Estimated by a model fitted to DFT

compound & system & theory & remark & (-5/-6) thermodynamic transition level above the valence band edge [eV] \\
\hline
ferroelectric orthorhombic HfO₂ & Se–O defect pair (Se_O–O_Hf) & ML-estimated DFT-HSE06 & shallow levels aren't counted & 5.96 \\